These calculated values have been blurred a little, so none is exact

monoclinic ZrO2, Ca_Zr substitution paired with magnesium replacing a zirconium atom; approximate HSE06; pair binding energy (Ca_Zr(-2) + Mg_Zr(-2) → Ca_Zr–Mg_Zr(-4)): -0.26 eV
α-Al2O3, Cl_O-V_O pair; approximate HSE06; energy lowering upon pairing, Cl_O(+1) + v_O(0) → Cl_O–v_O(+1): -0.04 eV
wurtzite GaN, single Be atom replacing Ga as a nearest neighbour of one Fe atom in place of a host Ga atom; approximate HSE06; association energy for Be_Ga(-1) + Fe_Ga(-1) → Be_Ga–Fe_Ga(-2): -0.7 eV
HfZrO4 (space group Pc), Ta on the Hf sublattice and Y on the Hf sublattice on neighbouring sites, an ordered alloy; approximate HSE06 (remark: some electrons of Ta_Hf–Y_Hf(-4) may be the host's own; some electrons of Ta_Hf(-3) may be the host's own); pair binding energy at total charge -4: -0.55 eV
InGaZnO4 (space group P2/m), nearest-neighbour pair of the Mg_Zn substitutional defect and a single Al atom replacing Zn, an ordered alloy; approximate HSE06; binding energy of the pair in charge state +1: -0.2 eV